Surrogate-model predictions

Q: What does ML-estimated HSE06 give for a complex of In at a site normally held by Al and one Li atom in place of a host Al atom at nearest-neighbour separation in corundum (Al2O3) (remark: shallow levels aren't counted)?
A: The CBM-referenced depth of ε(-1/-2) is 6.53 eV.

Q: What does ML-estimated HSE06 give for a complex of beryllium on the strontium site and a Zr_Ti substitution in tetragonal SrTiO3 (remark: shallow levels aren't counted)?
A: The +1/0 transition level relative to the CBM (downward) is 2.9 eV.

Task: estimate the ML-predicted HSE06 result for W substituting for Hf directly beside the B_Si substitutional defect in zircon-type HfSiO4 (remark: shallow levels aren't counted).
Answer: distance of the +2/+1 level below the conduction band 6.98 eV

Task: estimate the estimated HSE06 result for As substituting for Al next to Sn on the Al site in wurtzite AlN (remark: shallow levels aren't counted).
Answer: transition level below conduction band (-2/-3) 0.31 eV

Q: What does estimated HSE06 give for As on the Zr site paired with substitutional Na on the Si sublattice in zircon (ZrSiO4) (remark: shallow levels aren't counted)?
A: The -1/-2 transition level relative to the CBM (downward) is 4.27 eV.

Task: estimate the surrogate HSE06 result for the Si_Ga substitutional defect immediately neighbouring the V_N defect in wurtzite GaN (remark: shallow levels aren't counted).
Answer: charge transition level (+4/+2) below the conduction band minimum 3.1 eV

Q: What does ML-HSE06 give for Be on C's site next to interstitial Co in cubic diamond (C) (remark: shallow levels aren't counted)?
A: The +1/0 level below the conduction band minimum is 4.57 eV.

Q: What does surrogate HSE06 give for a V_Se vacancy next to a Cu atom at an interstitial site in zinc-blende ZnSe (remark: shallow levels aren't counted)?
A: The ε(+3/+1) measured down from the conduction band edge is 1.77 eV.

Q: What does surrogate HSE06 give for a complex of a single O interstitial and Cu occupying one Ga site at nearest-neighbour separation in beta-Ga2O3 (C2/m) (remark: shallow levels aren't counted)?
A: The ε(+2/+1) measured down from the conduction band edge is 3.69 eV.

Task: estimate the ML-HSE06 result for S on O's site next to a vacancy of O in rutile TiO2 (remark: shallow levels aren't counted).
Answer: transition level below conduction band (+4/+2) 1.87 eV

Q: What does ML-estimated HSE06 give for the Ag_Ge substitutional defect and one Sn atom in place of a host Ge atom side by side in zinc-blende SiGe (F-43m) (an ordered alloy) (remark: shallow levels aren't counted)?
A: The CBM-referenced depth of ε(-1/-2) is 0.19 eV.

Task: estimate the ML-predicted HSE06 result for the Be_Si-O_i pair in α-quartz SiO2 (remark: shallow levels aren't counted).
Answer: transition level below conduction band (+1/0) 6.63 eV

Task: estimate the surrogate HSE06 result for the La_Zn-W_In complex in crystalline InGaZnO4, with Ga and Zn ordered in rows (remark: shallow levels aren't counted).
Answer: transition level below conduction band (+3/+2) 0.67 eV

Task: estimate the estimated HSE06 result for substitutional Li on the Mg site directly beside Te occupying one O site in MgO (Fm-3m) (remark: shallow levels aren't counted).
Answer: CBM-referenced depth of ε(+5/+3) 6.27 eV

Task: estimate the ML-predicted HSE06 result for a complex of an Y_Mo substitution and interstitial H in 2H-MoS2 (P63/mmc) (remark: shallow levels aren't counted).
Answer: energy of the 0/-1 transition below the conduction band bottom 1.19 eV

Task: estimate the estimated HSE06 result for one Na atom in place of a host Ca atom in the first coordination shell of the Al-on-Ca substitution in CaF2 (Fm-3m) (remark: shallow levels aren't counted).
Answer: +1/0 transition level relative to the CBM (downward) 8.46 eV